Estimates from a network trained on simulations (not calculations):

formula & symmetry & case & functional & electron effective mass [m_e] \\
\hline
TiMgCs2S4 & Fddd & - & ML-r2SCAN+rVV10 & 2.60 \\
Sr6N3ClF2 & I-4 & - & ML-r2SCAN+rVV10 & 0.40 \\
Sc2OS2 & Ibam & - & ML-r2SCAN & 0.56 \\
Ca2GeWO6 & R3 & - & ML-r2SCAN+U & 4.0 \\
ThTeSe & Pcca & - & ML-r2SCAN & 0.55 \\
CuLiP2S6 & P42/m & - & ML-r2SCAN+rVV10 & 1.93 \\
C26H28O2Cr4 & C2/m & - & ML-r2SCAN+rVV10 & 9.1 \\
CaBa2SCl2F10 & P21/c & - & ML-r2SCAN & 5.6 \\
Te2SeS14O & P212121 & - & ML-r2SCAN+rVV10 & 2.18 \\
Ba3(AlO3)2 & P-6m2 & carriers: electrons & ML-HSE06 with spin-orbit coupling where it matters, over all directions & 0.53 \\
Sn3Co2Te3 & R-3 & - & ML-r2SCAN & 1.24 \\
Lu2GeO5 & Cmcm & - & ML-r2SCAN+U & 0.42 \\
KLiPbBr4 & P21/m & - & ML-r2SCAN+U+rVV10 & 0.85 \\
perovskite ytterbium chromite & - & - & ML-r2SCAN & 20.7 \\
C12H8Br2GeN2 & C2/c & - & ML-r2SCAN+rVV10 & 4.2 \\
Ti2Mn2LaSr3O12 & P1 & - & ML-r2SCAN+U & 0.88 \\
Zr2Na7K3S3O18 & Pc & - & ML-r2SCAN & 0.83 \\
Na4LaSnH5Pd & F-43m & - & ML-r2SCAN & 0.52 \\
Hg8ZnAl7Rb9F48 & C2/m & - & ML-r2SCAN & 0.82 \\
Au2Rb6ICl3 & C2/m & - & ML-r2SCAN+rVV10 & 0.71 \\
In2MnLu3P2O14 & P-1 & - & ML-r2SCAN & 5.8 \\
Ba3Ta2AgIr2O14 & P-1 & - & ML-r2SCAN & 5.0 \\
SrEuO2H2Cl2 & P3m1 & - & ML-r2SCAN & 0.42 \\
Sn2Y2Se5 & P-3m1 & - & ML-r2SCAN+rVV10 & 0.45 \\